Task: estimate the ML-r2SCAN meta-GGA result for a neutral O-site vacancy in Tm3InO6 (Pnma, orthorhombic) (O-rich).
Answer: formation energy 4.89 eV

Q: What does ML-r2SCAN meta-GGA give for a neutral O-site vacancy in Ra3NiNb2O9 (P-3m1, trigonal) (O-rich)?
A: The formation energy is 5.98 eV.

Q: What does ML-r2SCAN meta-GGA give for a neutral Co-site vacancy in LaFe2Co11 (P4/mbm, tetragonal) (Co-rich)?
A: The formation energy is 1.29 eV.

Q: What does ML-r2SCAN meta-GGA give for a neutral Si-site vacancy in fresnoite (Ba2TiSi2O8) (Si-rich)?
A: The formation energy is 12.39 eV.

Task: estimate the ML-r2SCAN meta-GGA result for a neutral Ir-site vacancy in Ir3Al2 (P-3m1, trigonal) (Ir-rich).
Answer: formation energy 1.54 eV

Task: estimate the ML-r2SCAN meta-GGA result for a neutral C vacancy in TaC (Fm-3m) (C-rich).
Answer: formation energy 0.57 eV

Q: What does ML-r2SCAN meta-GGA give for a neutral O-site vacancy in La3Mo2O6 (I4/mmm, tetragonal) (O-rich)?
A: The formation energy is 5.62 eV.

Task: estimate the ML-r2SCAN+U result for a neutral Cr-site vacancy in Na3CrO4 (Pnma, orthorhombic) (Cr-rich).
Answer: formation energy 7.69 eV

Task: estimate the ML-r2SCAN+rVV10 result for a neutral S-site vacancy in Sr2NbS6 (C2/m, monoclinic) (S-rich).
Answer: formation energy 0.13 eV

Q: What does ML-r2SCAN meta-GGA give for a neutral Fe-site vacancy in FeCoIr2 (P4/mmm, tetragonal) (Fe-rich)?
A: The formation energy is 2.22 eV.

Task: estimate the ML-r2SCAN+rVV10 result for a neutral Te-site vacancy in CdGaInTe (R3m, rhombohedral) (Te-rich).
Answer: formation energy 2.12 eV

Task: estimate the ML-r2SCAN meta-GGA result for a neutral Sr-site vacancy in Sr4Co3Cd (Pmm2, orthorhombic) (Sr-rich).
Answer: formation energy 1.44 eV

Task: estimate the ML-r2SCAN meta-GGA result for a neutral O vacancy in Y2Zr3O9 (Pnma) (O-rich).
Answer: formation energy 6.11 eV

Q: What does ML-r2SCAN meta-GGA give for a neutral Se-site vacancy in Mn9Cu10RhSe2S25 (P4/mmm, tetragonal) (Se-rich)?
A: The formation energy is 1.39 eV.

Task: estimate the ML-r2SCAN meta-GGA result for a neutral Mo-site vacancy in W4Mo3Cr (P4/mmm, tetragonal) (Mo-rich).
Answer: formation energy 3.28 eV

Task: estimate the ML-r2SCAN meta-GGA result for a neutral Ga-site vacancy in Gd3GaSi (Cmmm, orthorhombic) (Ga-rich).
Answer: formation energy 2.18 eV